Estimates, from a fitted model

Columns: ML-estimated lattice thermal conductivity [W/(m K)]; ML-estimated Young's modulus [GPa]; ML-estimated Debye temperature θ_D [K]
NiNbSe5 = 3.44 62 220
Cu0.009Ag0.001Bi2TeSe2 = 0.80 51 170
GeIn2Te4 = 0.67 34 160
Sn5Ga2P6 = 5.0 90 300
Sc6Ni0.01Fe0.99Te2 = 4.18 110 290
Cu2Ga0.02Ge0.98Se3 = 2.38 58 250
K3NdP2 = 1.14 33 230
CuSb2 = 2.35 80 240
Cr4Se3 = 3.44 90 280
Al2PS = 20.1 76 390
K0.985NiAs0.99P0.01 = 2.84 43 220
YbMg2Si2 (space group P-3m1) = 4.33 100 370
Ti5Fe0.1Sb2.9 = 4.02 140 300
As2TeOs = 4.34 120 240
Ba5Al2P6 = 1.33 62 260
Ca3Be6In8Sb8As6 = 2.15 68 230
Fe0.97Ni0.03As = 5.7 190 410
SrMg2Bi2 = 4.03 59 230
CsCuSb = 1.40 35 170
HfLa3O5 = 3.84 150 350
Cu3GeP7 = 6.0 130 420
In0.1Ga0.9As = 16.8 100 330
Eu2CdSb2 = 0.55 60 190
MgHf(PdSb)2 = 3.21 120 260
MnCo0.11Cu0.89Sb = 2.47 90 260
SnHgPt = 1.48 77 170
EuCsAs = 0.78 27 140
MgGeAs2 = 9.6 71 300
RuGe0.05Sb2Te0.95 = 1.56 100 230
Zn2GaSbSe5 = 1.78 53 220
MgTiCu2Sb2 = 2.18 110 300
Ge0.8Sn0.2 = 12.7 90 310